Estimated by a model fitted to DFT

Crystal  Space group  Case  Theory  Result
HfO2  Pca21  In on Hf's site next to Sn on Hf's site  ML-predicted HSE06  Eb (positive means attraction) for (In_Hf-Sn_Hf)′ from In_Hf′ + Sn_Hf^{×} 0.08 eV
bixbyite indium sesquioxide  -  pair made of Mg substituting for In and Co at an interstitial site  ML-estimated HSE06  Eb (positive means attraction) for EF at midgap 1.29 eV